| Compound | Symmetry | Functional | Result |
|---|---|---|---|
| amorphous Si56Y34Ti10 oxynitride with 13% N | - | an ML model of a learned potential | density 3.55 g/cm³ |
| (100)-oriented ThCa$_3$Co surface | Pm-3m, cubic | ML-r2SCAN+rVV10 | work function 2.84 eV |
| Sc$_{14}$Zn$_4$In$_9$Co$_6$Ir | P4/mmm, tetragonal | ML-DFT-r2SCAN | shear modulus 53 GPa |
| (100)-oriented CaRuGa surface | Pnma, orthorhombic | ML-DFT-r2SCAN | work function 2.57 eV |